Surrogate-model predictions

Cmcm TaB(001) on P63/mmc Tc(10-10) was studied in surrogate r2SCAN+rVV10, where its work of separation equals 6.06 J/m².
Within surrogate r2SCAN+rVV10, cubic InAs(110) covered by orthorhombic CaH2(001) is found to have a work of separation of 0.88 J/m².
tetragonal Ag2BaGeS4(100) covered by bcc Mo(110) was studied in surrogate r2SCAN+rVV10 (remark: this method failed a lab check: work of separation), where its work of separation equals 2.33 J/m².
Fm-3m Co2FeAl(100) on Fm-3m PtIn2(111) was studied in surrogate r2SCAN+rVV10, where its work of separation equals 2.32 J/m².
monoclinic ZnV2O6(001) covered by cubic Ir(111) was studied in surrogate r2SCAN+rVV10 (remark: this method failed a lab check: work of separation), where its work of separation equals 1.3 J/m².
Within surrogate r2SCAN+rVV10, orthorhombic Si2CN4(100) covered by trigonal Li2ZrF6(10-10) is found to have a work of separation of 0.99 J/m².
tetragonal ZnGa2Te4(100) covered by M'-GdTaO4(001) was studied in surrogate r2SCAN+rVV10, where its work of separation equals 0.29 J/m².
Within surrogate r2SCAN+rVV10, rhombohedral Al2O3(0001) covered by L12 ThRh3(110) (remark: this method failed a lab check: work of separation) is found to have a work of separation of 2.24 J/m².
Within surrogate r2SCAN+rVV10, Fm-3m Co2MnSi(111) on I41md NbP(001) is found to have a work of separation of 4.76 J/m².
Within surrogate r2SCAN+rVV10, cubic Ir(100) covered by B2 TiTc(110) is found to have a work of separation of 6.21 J/m².
Mg(0001) on ZrO2(110) (polar orthorhombic hafnia structure) was studied in surrogate r2SCAN+rVV10 (remark: this method failed a lab check: a work of adhesion's change between two substrates), where its work of separation equals 1.12 J/m².
rock salt-structured KCl(110) with a Ce(111) overlayer was studied in surrogate r2SCAN+rVV10 (remark: this method failed a lab check: a work of adhesion's change between two substrates), where its work of separation equals 0.6 J/m².